This document contains no calculations or measurements, only machine-learned estimates of what each named method would give. Some random noise has been added.

Going by ML-predicted r2SCAN meta-GGA, the bulk-to-interface transfer energy (dopant energy at the best interface site minus that in the semiconductor) for a single Au interstitial at the interface of W (bcc) on Si(110) (remark: an idealized interface) should be -2.85 eV.
With exchange and correlation described by ML-predicted r2SCAN meta-GGA, the bulk-to-interface transfer energy (dopant energy at the best interface site minus that in the semiconductor) for an extra Ti atom between lattice sites at the Si(100) face beneath a layer of HfGe (remark: an idealized interface) is -3.6 eV.
ML-predicted r2SCAN meta-GGA | Hf5Si3 on Si(111) with a single Zn atom replacing Si at the interface (remark: an idealized interface) | minimum segregation energy (interface minus semiconductor interior, at the most favourable site) | about -1.47 eV
For the energy of segregation (dopant at the optimal interface site minus dopant in the semiconductor) of Al at a site normally held by Si at an interface site in the C49-TiSi2 (C49)/SiGe(110) stack (remark: an idealized interface), ML-predicted r2SCAN meta-GGA yields -0.5 eV.
Going by ML-predicted r2SCAN meta-GGA, the energy of segregation (dopant at the optimal interface site minus dopant in the semiconductor) for the F interstitial at the plane of contact between In0.9P0.1O1.6 and Si(100) (remark: an idealized interface; a learned potential made the glass) should be -2.85 eV.
[ML-predicted r2SCAN meta-GGA] The segregation energy (energy change on moving the dopant from inside the semiconductor to its most stable interface site) for ErSi (CrB type) on Ge(100) with interstitial O at the interface (remark: an idealized interface) is -2.59 eV.
For a system consisting of the Cr/SiGe(100) heterointerface hosting Nb at an interstitial site (remark: an idealized interface), the ML-predicted r2SCAN meta-GGA segregation energy (negative when the best interface site is more stable than a site inside the semiconductor) is -1.8 eV.
In the ML-predicted r2SCAN meta-GGA description of an interstitial Na atom at the Si(100) face beneath a layer of Mg (remark: an idealized interface), the segregation energy (negative when the best interface site is more stable than a site inside the semiconductor) is -0.8 eV.
Estimated best-site segregation energy (interface minus semiconductor interior) for an interface between Ti and SiGe(110) containing an interstitial Zr atom (remark: an idealized interface) (ML-predicted r2SCAN meta-GGA): -2.5 eV.
System: the H_i defect at the plane of contact between ZrMo2 and Si(111) (remark: an idealized interface); functional: ML-predicted r2SCAN meta-GGA; segregation energy per atom (most stable interface position minus a position inside the semiconductor): -1.96 eV.
Method: ML-predicted r2SCAN meta-GGA; property: interfacial segregation energy (energy at the preferred interface site, taking the semiconductor interior as zero); structure: a single Be atom replacing Si at the interface that Si(100) forms with PdGa5 (relaxed from COD 1522867) (remark: an idealized interface); value: about -1.65 eV.
The ML-predicted r2SCAN meta-GGA number for the dopant segregation energy of the Eu/Si(100) heterointerface hosting the Pt_i defect (remark: an idealized interface) is -7.0 eV.
[ML-predicted r2SCAN meta-GGA] The segregation energy (minimum dopant energy over interface sites minus its energy within the semiconductor) for interstitial Al at the interface of Ge(110) with an overlayer of Hf (remark: an idealized interface) is -2.6 eV.
For Be occupying one Si site in the interfacial region of HfO1.22N0.52/SiGe(100) (remark: an idealized interface; a learned potential made the glass), the ML-predicted r2SCAN meta-GGA segregation energy (minimum dopant energy over interface sites minus its energy within the semiconductor) is -0.77 eV.
As for interstitial Li at the buried interface of Hf5Ge3-covered Ge(111) (remark: an idealized interface), the dopant segregation energy (positive if the dopant prefers the semiconductor interior to every interface site) with ML-predicted r2SCAN meta-GGA comes out at -0.5 eV.
Checked the ML-predicted r2SCAN meta-GGA interface segregation energy for a single H interstitial at the interface that Si(100) forms with RuZn3 (remark: an idealized interface) and got about -1.3 eV.
Entry for the S_Si substitutional defect at the interface of Zr0.6Tm0.4O1.54N0.17 on Si(100) (remark: an idealized interface; a learned potential made the glass): ML-predicted r2SCAN meta-GGA interface segregation energy = -2.00 eV.
For the interface segregation energy (referenced to the dopant inside the semiconductor, negative if the best interface site attracts it) for substitutional S on the Si site where LaZn meets Si(100) (remark: an idealized interface), the ML-predicted r2SCAN meta-GGA value is -4.3 eV.
